ML-r2SCAN+rVV10 with HSE06 band edges predicts that a TaN(10-10) [P-6m2] contact on trigonal CaZn$_{2}$P$_{2}$(0001) (remark: this method failed a lab check) has an electron barrier height of 1.5 eV.
ML-r2SCAN+rVV10 predicts that the (001) surface of Ag2HgCl4 [Pnma] has a valence band maximum below the vacuum level of 6.6 eV.
ML-r2SCAN+rVV10 with HSE06 band edges gives tetragonal CaWO$_{4}$(112) on tetragonal PtS(101) a barrier height for holes going from CaWO$_{4}$ to PtS of -3.2 eV.
an ML model of a learned potential gives amorphous Mg$_{0.62}$Si$_{0.23}$Sc$_{0.15}$O$_{x}$ a density (d) of 3.0 g cm⁻³.
an ML model of the study of adsorption in HSE06 (starting from r2SCAN's structures) gives the (001) surface of Ta3Co2 [I4/mmm] a hydrogen adsorption energy calculated with the HSE06 hybrid functional of -0.8 eV.
ML-DFT (PBEsol) gives Sc$_{4}$CoRh$_{3}$ [I4/m, No. 87] a resistivity ρ at 300 K of 7 μΩ·cm.
ML-r2SCAN, from the Fermi surface predicts that AgGe2 [Fm-3m] has a mean intraband plasma frequency of 8.4 eV.
ML-r2SCAN+rVV10 predicts that bilayer AlSnTe3 (remark: this method failed a lab check) has an interlayer separation energy of 0.27 J/m^2.
ML-r2SCAN meta-GGA predicts that the CsPb$_{3}$Bi (112) surface [I4mm, No. 107] has a surface energy γ of 0.2 J/m^2.
ML-r2SCAN on a learned potential's paths predicts that silver vacancy hopping in AgBS$_{2}$ [I-42d, No. 122] (ion charge: 1, path: the easiest) has an E$_{mig}$ of 0.3 eV.
an ML model of a dielectric-dependent hybrid + SOC predicts that the β-(Al$_{x}$Ga$_{1-x}$)$_{2}$O$_{3}$ (x = 0.25)/β-Al$_{x}$In$_{1-x}$GaO$_{3}$ (x = 0.5) interface grown on β-Al$_{0.25}$Ga$_{1.75}$O$_{3}$(−201) (remark: this method failed a lab check) has a barrier height for holes going from β-Al$_{0.5}$Ga$_{1.5}$O$_{3}$ to β-Al$_{0.5}$In$_{0.5}$GaO$_{3}$ of -0.4 eV.
ML-r2SCAN meta-GGA predicts that Y$_{4}$TaN$_{5}$ [C2/m, No. 12] has a ħω_p of 4.5 eV.
ML-r2SCAN+rVV10 with HSE06 band edges predicts that an Ag(100) contact to 1L-GaTe (remark: this method failed a lab check) has an electron barrier height of 0.5 eV.
ML-r2SCAN+rVV10 with HSE06 band edges gives a hexagonal Pd$_{2}$Si(0001) contact on tetragonal MgSiAs$_{2}$(101), coincidence cell 2 (remark: this method failed a lab check) an electron barrier height of 1.0 eV.
ML-r2SCAN+rVV10 with HSE06 band edges gives a cubic Ca(111) contact on cubic Li$_{2}$Te(111) (remark: this method failed a lab check) an electron barrier height of 0.5 eV.
ML-r2SCANh predicts that Hg2SnSiN4 [Pmn21] has an ε$_{inf}$ of 7.4.
ML-r2SCAN+rVV10 with HSE06 band edges predicts that Au(001) on MgWO4(−111) (wolframite structure) has an electron barrier height of 1.1 eV.
ML-GW (G0W0@r2SCAN) gives ZrNO$_{4}$ [C2/m, No. 12] a predicted band gap of 5.3 eV.
ML-r2SCAN meta-GGA gives Pt3Zn2Al3 [P-1] a ħω_p of 4.9 eV.
ML-r2SCAN meta-GGA gives the Na$_{2}$O (101) surface [I4$_{1}$/amd, No. 141] a valence band maximum below the vacuum level of 3.0 eV.
an ML model of the study of a defect (r2SCAN, against HSE06's band edges) predicts that Ce$_{Ga}$ in CuGaSeS [I2$_{1}$2$_{1}$2$_{1}$, No. 24] (remark: further charges may be stable) has a mid-gap defect formation energy in the most favourable chemical-potential limit of 1.9 eV.
ML-r2SCAN meta-GGA predicts that Li$_{3}$AlN$_{2}$ [Ibam, No. 72] has a formation energy of -0.9 eV per atom.
ML-RPBE gives the RuGa$_{3}$ (112) surface [I4/mmm, No. 139] an E$_{ads}$(N) from RPBE of 0.6 eV.
ML-r2SCAN+rVV10 predicts that K$_{2}$BeSiS$_{4}$ [I-4, No. 82] has a low-frequency dielectric constant of 8.
ML-r2SCAN meta-GGA gives amorphous tin zinc indium oxide (Sn$_{0.5}$Zn$_{0.31}$In$_{0.19}$O$_{1.595}$) (remark: a learned potential made the glass) a zero-frequency dielectric constant of 15.
ML-DD-RSH-CAM gives N$_{O}$ in C$_{14}$H$_{12}$O$_{2}$ [P-1, No. 2] (remark: further charges may be stable) a (0/+1) donor level above the valence band of 0.7 eV.
ML-r2SCAN meta-GGA gives YRh in contact with InAs(110) an interface energy E$_{int}$ of -0.4 J/m^2.
ML-r2SCAN with HSE06 band edges gives Cl on O's site in Al2TiO5 [Cmcm] (remark: further charges may be stable) a (0/+1) donor level above the valence band of 3.9 eV.
ML-r2SCAN+rVV10 predicts that Ba4Lu4Ag4Te9S3 [Pc] (remark: without LO-TO splitting) has a highest-frequency Γ mode without LO–TO splitting of 269 1/cm.
ML-r2SCAN+rVV10 with HSE06 band edges predicts that Fm-3m Cu(100) on Fm-3m K2Se(111) (remark: this method failed a lab check) has an electron barrier height of 0.7 eV.
ML-r2SCAN meta-GGA gives MgGe2O5 [C2/c] (at 300 K) a lattice thermal conductivity κ$_{pure}$ of isotopically pure material of 12 W/(m·K).
ML-r2SCAN meta-GGA predicts that the PmUSn$_{3}$ (001) surface [P4/mmm, No. 123] has an electron work function of 3.4 eV.